| Compound | Symmetry | System | Method | Remark | Result |
|---|---|---|---|---|---|
| HfTi2Mn4Pd6Au3 | P4/mmm | - | ML-DFT (r2SCAN) | - | unscreened plasma frequency 3.3 eV |
| junction between SrGeO3 and La0.5Y0.5LuO3, (001) orientation, at the in-plane lattice constant of PbZr0.25Hf0.75O3 | - | - | an ML model of a dielectric-dependent hybrid+SOC | this method failed a lab check | conduction band offset (La0.5Y0.5LuO3 relative to SrGeO3) 3.9 eV |
| Ge5Se5S3O2 | Fdd2, No. 43 | - | ML-r²SCANh | - | formation energy per atom -0.6 eV atom⁻¹ |
| Lu5Si3/O-terminated diamond(001) Schottky junction | - | - | ML-DFT (r2SCAN) | - | specific interfacial energy -5.3 J/m^2 |
| C4H5AgN4O3 | P21, No. 4 | (001) surface | ML-r²SCAN+rVV10 | - | ionisation energy 5.8 eV |
| KRbNa8Fe2O8 | P1, No. 1 | - | ML-r²SCAN+U | - | formation energy per atom -1.6 eV atom⁻¹ |
| TiTaMoIr | F-43m, No. 216 | - | ML-DFT (r2SCAN) | - | bulk elastic modulus 252 GPa |
| Ba4NiPdO6 | Immm, No. 71 | (001) surface | ML-r²SCAN+rVV10 | - | ionisation energy 2.2 eV |
| WSbAs | Pnma, No. 62 | - | ML-DFT (r2SCAN) | - | formation energy per atom 0.1 eV atom⁻¹ |
| Ag2SnF6 | P21/c, No. 14 | - | ML-hybrid DFT (HSE06) | - | optical dielectric constant 2.3 |
| Cs4AcTbYInS8 | P2/m, No. 10 | neutral vacant cesium site, cesium-rich environment | ML-r²SCAN+rVV10 | - | defect formation energy 3.8 eV |
| SmTa3P4N2O15 | P-1, No. 2 | - | ML-r²SCAN+U | - | conduction-band effective mass 7 m₀ |
| Li2Ge2O5 | I4/m, No. 87 | - | ML-DFT (r2SCAN) | - | effective mass of holes 4 m₀ |
| TiSi(001)–Pd(001) interface | - | - | ML-r²SCAN+rVV10 | this method failed a lab check | work of separation 4.5 J/m^2 |
| amorphous hafnium zirconium oxynitride (Zr/(Hf+Zr) = 0.06, N/(N+O) = 0.5) | - | - | ML-r²SCAN with HSE06's shift | a learned potential made the glass; this method failed a lab check | estimated Tauc gap energy ET 3.2 eV |
| ZrCu2P2 | P-3m1, No. 164 | - | ML-DFT (r2SCAN) | - | electrical resistivity at 300 K 23 μΩ cm |
| Eu3V2P2IrS8O7 | C2 | - | ML-DFT (r2SCAN) | - | conduction-band effective mass 10 m₀ |
| a-Al0.04Ge0.33Se0.63 | - | - | an ML model of a learned potential | - | density ρ 4.2 g/cm3 |
| MgS/In0.125Al0.6875Ga0.1875As0.3125P0.6875 on ZnSe(001) | - | - | ML-HSE06+SOC | this method failed a lab check | valence band offset (MgS relative to In0.125Al0.6875Ga0.1875As0.3125P0.6875) -2.0 eV |
| a-Ge0.06Te0.44Se0.5 | - | - | ML-r²SCAN+rVV10 | a learned potential made the glass | density ρ 5.0 g/cm3 |
| Y5Co2Sb | Fmmm, No. 69 | - | ML-DFT (r2SCAN) | - | shear modulus 27 GPa |
| Ta2N | P-3m1 | - | ML-r²SCAN+D4 | - | bulk elastic modulus 299 GPa |
| Ca3SiO | Pnma | - | ML-r²SCAN+rVV10 | - | direction-averaged phonon thermal conductivity of the isotopically pure crystal at room temperature from the Boltzmann transport equation with r2SCAN 4 W/(m·K) |
| ScF3(110)/Cu2CdGeSe4(001) heterojunction | - | - | ML-r²SCAN+rVV10 with HSE06 band edges | - | valence band offset (ScF3 relative to Cu2CdGeSe4) -6.5 eV |